## K2MgHfSe4 in I-42m
ML-DFT (r2SCAN) results
r2SCAN high-frequency relative permittivity: 4.29

## tetragonal Cs₃VO₄ (cesium orthovanadate) in I4̄2m, no. 121
ML-DFT (r2SCAN) results
optical dielectric constant: 2.89

## orthorhombic NaSiON in Pna2₁, no. 33
ML-DFT (r2SCAN) results
optical dielectric constant: 2.99

## tetragonal Zr₃Ga₃Mo₂WO₁₈ in P4₂nm, no. 102
ML-r2SCAN+U and HSE06 results
optical dielectric constant: 5.24